Surrogate-model predictions

compound & case & method & remark & 0/-1 thermodynamic level (from VBM) [eV] \\
\hline
c-Si & vacancy of Si next to interstitial Cr & ML-predicted HSE06 & shallow levels aren't counted & 0.75 \\